Output of a DFT surrogate for materials that may not exist (not first-principles results).

We ran ML-r2SCAN+rVV10 on a-Se75Ge20Te5 (remark: a learned potential made the glass) and found that its density is 4.3 g cm⁻³.
When a-SiO2-SrO (molar ratio 92:8) is calculated with ML-r2SCAN+rVV10 (remark: a learned potential made the glass), the density is 2.4 g cm⁻³.
We ran ML-r2SCAN+rVV10 on a-Ta88As8S4 (remark: a learned potential made the glass) and found that its density is 15.2 g cm⁻³.
When a-Se68Ge27S5 is calculated with ML-r2SCAN+rVV10 (remark: a learned potential made the glass), the density is 4.0 g cm⁻³.